## melt-quenched amorphous Ca₀.₈₄Y₀.₁₆O₁.₀₈
ML-r2SCAN with HSE06's shift results
remark: a learned potential made the glass; this method failed a lab check
estimated Tauc band gap: 4.45 eV

## melt-quenched amorphous silicon zirconium lanthanum oxynitride (Zr/(Si+Zr+La) = 0.19, La/(Si+Zr+La) = 0.13, N/(N+O) = 0.31)
ML-r2SCAN+rVV10 results
remark: a learned potential made the glass
Young's modulus: 111 GPa

## tetragonal GaZnMg₂Sr (space group I4mm)
ML-r2SCAN results
plasma energy: 5.49 eV

## BaHf₀.₇₅Ti₀.₂₅O₃/Sr₀.₅Pb₀.₅HfO₃ heterostructure on a (001) GdScO₃ substrate
an ML model of a dielectric-dependent hybrid + spin-orbit coupling results
remark: this method failed a lab check
VBO (BaHf₀.₇₅Ti₀.₂₅O₃ relative to Sr₀.₅Pb₀.₅HfO₃): -1.06 eV